Values estimated by a neural network for real and hypothetical materials:

Task: estimate the ML-r2SCAN+rVV10 result for P6_3/mmc Mg(10-11) on I-42m Cu2HgGeS4(110) (remark: this method failed a lab check).
Answer: work of separation 1.64 J/m²

Q: What does ML-r2SCAN+rVV10 give for P6_3mc CdSe(11-20) on P2_1/m MoTe2(001) (remark: this method failed a lab check)?
A: The work of separation is 0.26 J/m².

Task: estimate the ML-r2SCAN+rVV10 result for Pm-3m BaZrO3(110) on F-43m AlAs(110) (remark: this method failed a lab check).
Answer: work of separation 1.78 J/m²

Task: estimate the ML-r2SCAN+rVV10 result for Fd-3m NdMg2(100) on Pnnm RuAs2(101) (remark: this method failed a lab check).
Answer: work of separation 2.83 J/m²

Q: What does ML-r2SCAN+rVV10 give for Fm-3m Pd(111) on Pm-3m TbZn(111) (remark: this method failed a lab check)?
A: The work of separation is 4.26 J/m².

Q: What does ML-r2SCAN+rVV10 give for Fm-3m GeTe(100) on P4/mbm Ta3B2(100) (remark: this method failed a lab check)?
A: The work of separation is 3.19 J/m².

Q: What does ML-r2SCAN+rVV10 give for C2/m Nb6C5(021) on P6_3/mmc Ti3AlC2(0001) (remark: this method failed a lab check)?
A: The work of separation is 4.20 J/m².

Task: estimate the ML-r2SCAN+rVV10 result for Pm-3n Nb3Au(111) on P4_132 Mo3Al2C(110) (remark: this method failed a lab check).
Answer: work of separation 4.75 J/m²